Estimates, from a fitted model

# ML-estimated enthalpy of formation from the elements [eV/atom]; ML-estimated thermal conductivity [W/(cm K)]; ML-estimated atomic volume [Å³]
LaGd2 -0.07 0.069 34.3
Gd0.75Y0.25CoO2.968 -2.6 0.039 10.61
YV2 0.04 0.09 19.24
CoNi2P -0.48 0.08 10.79
Ti0.8Ge0.2O2 -3.0 0.041 10.67
Ag3VS3 -0.44 0.0041 19.79
Al5AgTe8 -0.56 0.016 30.6
LuAl2FePd3 -0.74 0.18 15.94